Surrogate-model predictions for possibly hypothetical materials

[ML-DFT (r2SCAN)] cubic Pd2B(311) surface (#216): r²SCAN ΔE_ads(F) = -1.27 eV
[ML-DFT (r2SCAN)] rhombohedral ScIrAs2O6(10-14) surface (#148): E_vac − E_VBM = 5.04 eV
[ML-r2SCAN+rVV10 with HSE06 band edges] ML HfS2 supported on NbN(100) (remark: this method failed a lab check): n-type Schottky barrier height = 0.25 eV
[ML-DFT (r2SCAN)] Zr0.71Co0.2Ta0.05Ni0.04 metallic glass (remark: a learned potential made the glass): ρ = 7.41 g/cm3
[ML-DFT (r2SCAN)] Y5Rh4Cu (P4/mmm): plasma frequency = 4.09 eV
[ML-r2SCAN+rVV10 with HSE06 band edges] InGaSb2(100) [zincblende (110)]/MgO(100) stack: valence-band offset (film minus the substrate) = 2.23 eV
[ML-r2SCAN+rVV10] monoclinic Sr2Ge3S8 (#12), at 300 K: phonon thermal conductivity of the isotopically pure crystal = 1.55 W/m-K
[ML-DFT (r2SCAN)] Ta (Im-3m), dilute La solute: dissolution energy from the elemental solute = 2.89 eV
[ML-DFT-PBEsol] Ti3CBi (Cmcm), (021) surface: surface energy = 1.57 J m⁻²
[ML-r2SCAN on a learned potential's paths] LuPO4 (I41/amd), Lu migration by the vacancy mechanism, charge: 3, path: the easiest: migration barrier = 2.87 eV
[ML-DFT (r2SCAN)] hexagonal Ge3Te4 (#193): shear modulus μ = 9.2 GPa
[ML-hybrid DFT (HSE06)] rhombohedral CaTlSCl (#160): estimated E_g = 3.34 eV